Estimates, from a fitted model

ML-estimated highest phonon frequency [cm⁻¹]:
rhodium mononitride (RhN), 605
CuSmTl, 169
TiFeBi0.95Nd0.05PbO6, 706
AlSe, 445
ZnFeP (Pnma), 404
GeO19SnV6, 1055
GeRhS3 (R-3), 423
BCuO, 1498